# Values estimated by a neural network for known or invented materials

| Formula | Symmetry | Theory | Result |
|---|---|---|---|
| Pt6 Sr5 Zn1 | Immm | ML-r2SCAN meta-GGA | least unscreened plasma energy over polarisations 2.85 eV |
| Zr6NbN8 | Cm | ML-r2SCAN meta-GGA | vibrational free energy (600 K) -40 meV/atom |
| Hf4 O24 V7 Y1 | P1 | ML-r2SCAN meta-GGA | electron density of states mass 5.7 m_e |
| Mg15 Nb1 P3 V2 | I4mm | ML-r2SCAN meta-GGA | reflectance (650 nm) 57.2 % |
| Be2 Cl3 Cs3 F8 Ni1 | P3 | ML-r2SCAN meta-GGA | magnetisation 0.032 T |
| Ba2 F6 Ni1 O1 | Cc | ML-r2SCAN+U | elastic constant (C44) 26.8 GPa |
| Bi2 Se1 Te2 | P2₁/m | ML-r2SCAN+rVV10 and r2SCAN | electron polaron binding 7 meV |
| ScNi2AuF10 | P-1 | ML-r2SCAN shifted to the HSE06 gap | predicted onset above band gap 0.090 eV |
| Mg1 Ni2 O8 | P1 | ML-r2SCAN+rVV10 | Poisson ratio 0.296 |
| RuAl(110) on PtSi(111) (MnP structure) | - | ML-r2SCAN+rVV10 | spacing 1.82 Å |
| O6 Ra2 Sc1 U1 | Fm3̄m | ML-r2SCAN shifted to the HSE06 gap | Abbe number 38.7 |
| MnTe2O6 | P321 | ML-r2SCAN meta-GGA | elastic constant (C44) 41.8 GPa |